Surrogate-model predictions

ML-r2SCAN+rVV10 run on P63/mmc Ti3Al(20-21) on R-3m CuRhO2(11-20) (remark: this method failed a lab check: work of separation) finished: work of separation = 5.73 J/m²
ML-r2SCAN+rVV10 run on P63/mmc TaS2(0001) on I4/mmm Bi2O2Te(112) (remark: this method failed a lab check: work of separation) finished: work of separation = 0.51 J/m²
ML-r2SCAN+rVV10 run on I4/mmm NbGa3(101)/Cmc21 Si2N2O(110) stack (remark: this method failed a lab check: work of separation) finished: work of separation = 1.82 J/m²
ML-r2SCAN+rVV10 run on I41md NbAs(001)/P2/c MgWO4(010) stack (remark: this method failed a lab check: work of separation) finished: work of separation = 2.38 J/m²
ML-r2SCAN+rVV10 run on Fd-3m LaNi2(111) on Pm-3m HoTl(111) finished: work of separation = 2.6 J/m²
ML-r2SCAN+rVV10 run on Fm-3m NaF(100)/I41/a CaZnF4(001) stack finished: work of separation = 0.56 J/m²
ML-r2SCAN+rVV10 run on I4/mcm Cr5B3(101)/Pm-3m LuPd(111) stack finished: work of separation = 3.59 J/m²
ML-r2SCAN+rVV10 run on P-6m2 TaN(10-11)/Pm-3m SrHg(110) stack finished: work of separation = 2.17 J/m²
ML-r2SCAN+rVV10 run on Fm-3m Pt(100)/I4/mmm Gd2BiO2(101) stack finished: work of separation = 2.73 J/m²
ML-r2SCAN+rVV10 run on Mg(0001) on PtCoO2(11−20) (delafossite structure) (remark: this method has passed no lab check, and failed one on pairs that react) finished: work of separation = 2.76 J/m²
ML-r2SCAN+rVV10 run on I-42d AgAlSe2(101)/P-31m SrSb2O6(11-20) stack finished: work of separation = 1.34 J/m²
ML-r2SCAN+rVV10 run on Pm-3m CsAu(110) on Fddd Ag2SeO4(011) finished: work of separation = 0.94 J/m²
ML-r2SCAN+rVV10 run on P21/c TaON(11-1)/P4/nmm BaHBr(001) stack finished: work of separation = 0.41 J/m²
ML-r2SCAN+rVV10 run on Pm-3m LiTl(110)/R-3m PdCoO2(01-12) stack finished: work of separation = 1.98 J/m²
ML-r2SCAN+rVV10 run on I-42d AgAlTe2(110) on C2/m AlNbO4(20-1) finished: work of separation = 0.63 J/m²
ML-r2SCAN+rVV10 run on Cmcm CaAg(111)/Fm-3m Au(100) stack finished: work of separation = 2.54 J/m²
ML-r2SCAN+rVV10 run on Pm-3m TmAu(100)/Fd-3m Si(100) stack (remark: this method failed a lab check: work of separation) finished: work of separation = 2.97 J/m²
ML-r2SCAN+rVV10 run on Fm-3m Co(100)/P6/mmm ScB2(0001) stack finished: work of separation = 5.41 J/m²
ML-r2SCAN+rVV10 run on P21/c As2Se3(010)/R3m GeTe(11-20) stack finished: work of separation = 0.37 J/m²
ML-r2SCAN+rVV10 run on Fm-3m ZrN(100)/P63/mmc VP(10-10) stack finished: work of separation = 2.11 J/m²
ML-r2SCAN+rVV10 run on Im-3m W(100)/Fm-3m HfO2(111) stack (remark: this method failed a lab check: work of separation) finished: work of separation = 2.49 J/m²
ML-r2SCAN+rVV10 run on I4/m Hf5Te4(100)/I41/a CaZnF4(001) stack (remark: this method failed a lab check: work of separation) finished: work of separation = 0.75 J/m²
ML-r2SCAN+rVV10 run on P-62m Pd2Ge(10-10)/P21/c ZrO2(11-1) stack (remark: this method failed a lab check: work of separation) finished: work of separation = 1.14 J/m²
ML-r2SCAN+rVV10 run on P63/m Nb3S4(11-20)/I4/mmm HfH2(101) stack finished: work of separation = 1.47 J/m²